Estimates for ideal, clean interfaces

| formula | method | remark | W_sep [J m-2] |
|---|---|---|---|
| P63/mcm Zr5Si3(10-10) on P21/c SrNb2O6(010) | ML-predicted r2SCAN+rVV10 | this method failed a lab check: work of separation | 2.19 |
| cubic YIr2(110) deposited on bcc Li(110) | ML-predicted r2SCAN+rVV10 | - | 2.73 |
| hexagonal MnTe(0001) deposited on trigonal PtS2(0001) | ML-predicted r2SCAN+rVV10 | - | 0.24 |
| Fm-3m HoTe(100) on C2/c Cu6Sn5(110) | ML-predicted r2SCAN+rVV10 | - | 1.34 |
| cubic Mg2Sn(110) deposited on cubic AlP(110) | ML-predicted r2SCAN+rVV10 | - | 0.77 |
| monoclinic TaON(100) deposited on tetragonal Ba2OTe(001) | ML-predicted r2SCAN+rVV10 | - | 0.77 |
| tetragonal Zr5Te4(110) deposited on cubic Si(100) | ML-predicted r2SCAN+rVV10 | this method failed a lab check: work of separation | 1.44 |
| I4/mmm TiGa3(112) on Fm-3m CdF2(110) | ML-predicted r2SCAN+rVV10 | this method failed a lab check: work of separation | 1.3 |